Surrogate-model predictions for materials that may not exist.

* amorphous Al42Si41Sr17 oxynitride with 9% N: ML-DFT-HSE06 (remark: a learned potential made the glass) predicted electronic band gap taking tail states into account 4.69 eV
* amorphous Si34Ga14Se31Te21: ML-r2SCAN+D3 (remark: a learned potential made the glass) predicted energy gap excluding band tails 1.67 eV
* amorphous Se$_{76}$Sb$_{21}$Ge$_{3}$: ML-r2SCAN+D3 (remark: a learned potential made the glass) predicted energy gap excluding band tails 1.10 eV
* amorphous Si$_{0.67}$Sc$_{0.25}$Ta$_{0.08}$O$_{1.39}$N$_{0.35}$: ML-DFT-r2SCAN (remark: a learned potential made the glass) predicted electronic band gap taking tail states into account 3.24 eV
* amorphous SiO$_{2}$-Ta$_{2}$O$_{5}$-Al$_{2}$O$_{3}$ (15.5 mol% Ta$_{2}$O$_{5}$ and 13.5 mol% Al$_{2}$O$_{3}$, balance SiO$_{2}$): ML-DFT-r2SCAN (remark: a learned potential made the glass) predicted electronic band gap taking tail states into account 3.78 eV
* amorphous Sb8As15Se77: ML-DFT-HSE06 (remark: a learned potential made the glass) predicted energy gap excluding band tails 1.91 eV
* amorphous Al$_{2}$O$_{3}$-SiO$_{2}$-TiO$_{2}$ (41.8 mol% SiO$_{2}$ and 9 mol% TiO$_{2}$, balance Al$_{2}$O$_{3}$): ML-DFT-HSE06 (remark: a learned potential made the glass) predicted electronic band gap taking tail states into account 4.60 eV
* amorphous Al$_{0.89}$Si$_{0.11}$O$_{1.06}$N$_{0.33}$: ML-DFT-HSE06 (remark: a learned potential made the glass) predicted electronic band gap taking tail states into account 4.17 eV
* amorphous As68Sc32 oxynitride with 21% N: ML-DFT-r2SCAN (remark: a learned potential made the glass) predicted electronic band gap taking tail states into account 2.83 eV
* amorphous La52As34Al14 oxide: ML-DFT-r2SCAN (remark: a learned potential made the glass) predicted electronic band gap taking tail states into account 3.99 eV
* amorphous Al94Y6 oxide: ML-DFT-HSE06 (remark: a learned potential made the glass) predicted electronic band gap taking tail states into account 5.23 eV
* amorphous As$_{57}$Se$_{43}$: ML-r2SCAN+D3 (remark: a learned potential made the glass) predicted energy gap excluding band tails 1.55 eV
* amorphous La$_{2}$O$_{3}$-Y$_{2}$O$_{3}$-SiO$_{2}$-TiO$_{2}$ (10.8 mol% SiO$_{2}$, 9.9 mol% Y$_{2}$O$_{3}$ and 9 mol% TiO$_{2}$, balance La$_{2}$O$_{3}$): ML-DFT-r2SCAN (remark: a learned potential made the glass) predicted electronic band gap taking tail states into account 3.79 eV
* amorphous Sb13Se87: ML-DFT-HSE06 (remark: a learned potential made the glass) predicted energy gap excluding band tails 1.75 eV
* amorphous Ga$_{0.77}$La$_{0.23}$O$_{1.5}$: ML-DFT-HSE06 (remark: a learned potential made the glass) predicted electronic band gap taking tail states into account 4.49 eV
* amorphous Si76Ta19V5 oxynitride with 34% N: ML-DFT-HSE06 (remark: a learned potential made the glass) predicted electronic band gap taking tail states into account 3.25 eV
* GaAlOx glass (Ga:Al = 72:28): ML-DFT-r2SCAN (remark: a learned potential made the glass) predicted electronic band gap taking tail states into account 3.32 eV
* amorphous Si$_{0.89}$La$_{0.11}$O$_{1.34}$N$_{0.4}$: ML-DFT-r2SCAN (remark: a learned potential made the glass) predicted electronic band gap taking tail states into account 3.49 eV
* amorphous Te$_{62}$S$_{18}$As$_{11}$Sb$_{9}$: ML-r2SCAN+D3 (remark: a learned potential made the glass) predicted energy gap excluding band tails 0.99 eV
* amorphous N13Ga7Te50As30: ML-r2SCAN+D3 (remark: a learned potential made the glass) predicted energy gap excluding band tails 1.05 eV
* amorphous SiO$_{2}$-La$_{2}$O$_{3}$-Y$_{2}$O$_{3}$ (25.4 mol% La$_{2}$O$_{3}$ and 15.5 mol% Y$_{2}$O$_{3}$, balance SiO$_{2}$): ML-DFT-r2SCAN (remark: a learned potential made the glass) predicted electronic band gap taking tail states into account 4.51 eV
* amorphous As$_{43}$Se$_{42}$Ge$_{15}$: ML-DFT-HSE06 (remark: a learned potential made the glass) predicted energy gap excluding band tails 2.01 eV
* amorphous Al$_{0.4}$Si$_{0.39}$La$_{0.21}$O$_{1.19}$N$_{0.34}$: ML-DFT-HSE06 (remark: a learned potential made the glass) predicted electronic band gap taking tail states into account 4.38 eV
* amorphous Ge$_{63}$S$_{31}$Te$_{6}$: ML-r2SCAN+D3 (remark: a learned potential made the glass) predicted energy gap excluding band tails 1.29 eV
* amorphous Ge46Te11Se43: ML-r2SCAN+D3 (remark: a learned potential made the glass) predicted energy gap excluding band tails 1.38 eV
* amorphous Si77Sr23 oxide: ML-DFT-HSE06 (remark: a learned potential made the glass) predicted electronic band gap taking tail states into account 5.41 eV
* amorphous SiO$_{2}$-Ta$_{2}$O$_{5}$-MgO-TiO$_{2}$ (19.3 mol% MgO, 13.6 mol% Ta$_{2}$O$_{5}$ and 12.5 mol% TiO$_{2}$, balance SiO$_{2}$): ML-DFT-HSE06 (remark: a learned potential made the glass) predicted electronic band gap taking tail states into account 4.60 eV
* amorphous Si77Y13Sr10 oxide: ML-DFT-HSE06 (remark: a learned potential made the glass) predicted electronic band gap taking tail states into account 5.75 eV
* amorphous Ta44Si35Ti16Y5 oxynitride with 31% N: ML-DFT-r2SCAN (remark: a learned potential made the glass) predicted electronic band gap taking tail states into account 2.30 eV
* amorphous Al$_{2}$O$_{3}$-TiO$_{2}$ (36.1 mol% TiO$_{2}$, balance Al$_{2}$O$_{3}$): ML-DFT-HSE06 (remark: a learned potential made the glass) predicted electronic band gap taking tail states into account 4.44 eV
* amorphous As22Sb29Ge9S30Te10: ML-r2SCAN+D3 (remark: a learned potential made the glass) predicted energy gap excluding band tails 1.31 eV
* amorphous Si27Ga73: ML-DFT-HSE06 (remark: a learned potential made the glass) predicted energy gap excluding band tails 2.00 eV